Task: estimate the ML-r²SCAN+rVV10 result for ordered AgGe0.5Si0.5Te2 (Fmm2, no. 42).
Answer: unscreened plasma frequency 0.62 eV